Machine-learning estimates, not calculations

Crystal; System; Theory; Pair binding energy (V_O^{+2} + Li_i^{+1} → (V_O-Li_i)^{+3}, isolated defects minus complex) [eV]
anatase (titania); complex of an O vacancy and the Li interstitial (V_O–Li_i); ML-estimated HSE06; -0.13